Approximate values from a learned model for possibly hypothetical materials (not first-principles results)

ML-r2SCAN+rVV10 run on Pb2ScPaS6 (R3, rhombohedral), neutral sulfur vacancy (V_{S}), S-rich regime finished: energy of formation = 3.11 eV
ML-r2SCAN+rVV10 run on CoGeMoSe6 (P2_1/c, monoclinic) finished: ΔEf = -0.36 eV per atom
ML-HSE06 + spin-orbit coupling run on Ge0.875Sn0.125–magnesium sulfide heterointerface grown on Ge(110) (remark: this method failed a lab check) finished: valence band step from MgS to Ge0.875Sn0.125 = 2.54 eV
ML-r²SCAN run on BaCd2O3 (Imm2, orthorhombic), (100) surface plane finished: E_vac − E_VBM = 4.57 eV
ML-r²SCAN run on Cs6PtGa4S10 (Immm) finished: effective mass (holes) = 8.8 m_e
ML-r²SCAN run on VIr (Cmmm, orthorhombic), Ir/V site exchange, charge: 0 finished: formation energy of a close antisite pair = 1.95 eV
ML-r²SCAN run on Ta8CuAu3 (Pmmm, orthorhombic) finished: ΔEf = -0.04 eV per atom
ML-r²SCAN run on rhombohedral scandium(III) fluoride (R-3c, rhombohedral), (01-12) surface plane finished: E_vac − E_VBM = 10.05 eV
ML-r2SCAN+rVV10 run on La(111) on TaSi2(11−21) (C40 structure) (remark: this method failed a lab check) finished: work of separation = 2.91 J/m^2
ML-HSE run on Nb3CdTeI9 (Pccn, orthorhombic) finished: ε_inf = 6.80
ML-r²SCAN run on Ba3MgO4 (Pmc2_1, orthorhombic) finished: predicted band gap = 2.89 eV
ML-r²SCAN run on Sr4GeSb (C2/c, monoclinic) finished: predicted band gap = 0.00 eV